## amorphous ZrNbOx (Zr:Nb = 66:34)
ML-r2SCAN+rVV10 results
remark: a learned potential made the glass
energy of formation: -3.36 eV per atom

## trigonal Zr₈Ta₄Al₄Cu₂N₃ (P-3m1)
ML-r2SCAN meta-GGA results
remark: without LO-TO splitting
highest phonon wavenumber at q = 0 (without LO–TO splitting): 566 cm^-1

## amorphous Te oxynitride with 21% N
ML-r2SCAN+rVV10 results
remark: a learned potential made the glass
energy of formation: -0.93 eV per atom

## GaSb/Hg0.1875Zn0.5625Cd0.25S0.4375Se0.4375Te0.125 on GaSb(001)
ML-HSE06+SOC results
remark: this method failed a lab check
conduction band step from GaSb to Hg₀.₁₈₇₅Zn₀.₅₆₂₅Cd₀.₂₅S₀.₄₃₇₅Se₀.₄₃₇₅Te₀.₁₂₅: -0.54 eV

## ML SnS supported on Ru (0001)
ML-r2SCAN+rVV10 results
unrelaxed work of separation W_sep: 2.34 J m-2

## hexagonal ordered ScSe₀.₅S₀.₅ (P6₃/mmc), (10-11) face
ML-r2SCAN+rVV10 results
work function φ: 3.32 eV

## tetragonal CsAg₂VS₄ (I-42m)
ML-r2SCAN meta-GGA results
bulk elastic modulus: 31.0 GPa

## Mo (Fm-3m), dilute Ta solute
ML-r2SCAN meta-GGA results
enthalpy of solution from the pure element: -0.65 eV

## monolayer PtTe2 on AuAl2(111)
ML-r2SCAN+rVV10 with HSE06 band edges results
remark: this method failed a lab check
barrier height ΦBn: 0.79 eV

## Cd(0001) on ZrO2(100) (polar orthorhombic hafnia structure)
ML-r2SCAN+rVV10 results
remark: this method failed a lab check
ideal work of separation (W_sep): 0.49 J m-2

## ZnTe/Cd₀.₇₅Hg₀.₂₅Se (substrate: Zn₀.₇₅Cd₀.₂₅Te(001))
ML-HSE06+SOC results
remark: this method failed a lab check
valence band step from Hg₀.₂₅Cd₀.₇₅Se to ZnTe: 0.57 eV

## 2L-Ac₂GeI₂ (SG 166)
ML-r2SCAN+rVV10 results
remark: this method failed a lab check
interfacial work of separation: 0.196 J m-2

## Ba (110)/GaN (11−20) (wurtzite structure)
ML-r2SCAN+rVV10 with HSE06 band edges results
barrier height ΦBn: 0.92 eV

## monoclinic KNa₇Co₂O₆ (C2/m), (201) face, from the bulk band edges
ML-HSE06 hybrid DFT results
ionisation energy: 3.07 eV

## amorphous Hf-Ti-Lu-O-N (cation ratio Hf:Ti:Lu = 56:29:15, N/(N+O) = 0.5)
ML-r2SCAN+rVV10 results
remark: a learned potential made the glass
energy of formation: -2.64 eV per atom

## monoclinic NH₄SbO₂(SO₄)·3H₂O (P2₁)
ML-r2SCAN+rVV10 results
mh: 21.3 m_e

## Ba2Al2Te5 (R-3m), (10-11) surface
ML-r2SCAN meta-GGA results
γ_surf: 0.23 J m-2

## La₅Si₃/c-BN (001) interface
ML-r2SCAN with HSE06 band edges results
remark: this method failed a lab check
barrier height ΦBn: 3.41 eV

## amorphous Si50Ti40Mg10 oxide
ML-r2SCAN+rVV10 results
remark: a learned potential made the glass
energy of formation: -3.08 eV per atom

## tetragonal LaIr₂Zn₂B (P4/mmm)
ML-r2SCAN meta-GGA results
free-carrier plasma frequency: 3.17 eV

## film of crystalline W₃MgN₄ on a-Al₂O₃, interfacial oxygen 4.5 nm⁻²
ML-r2SCAN meta-GGA results
remark: a learned potential made the glass; this method failed a lab check
effective metal work function: 4.82 eV

## amorphous Si87Hf13 oxynitride with 56% N
ML-r2SCAN+rVV10 results
remark: a learned potential made the glass
density: 3.74 g/cm³

## monoclinic Ga₄SiO₈ (C2/m), N dopant on an O site
ML-HSE06 hybrid DFT results
remark: further charges may be stable
(0/1-) defect level above the top of the valence band: 1.75 eV

## SrAlO(AsO3) (P-1)
ML-r2SCAN meta-GGA results
predicted band gap: 4.40 eV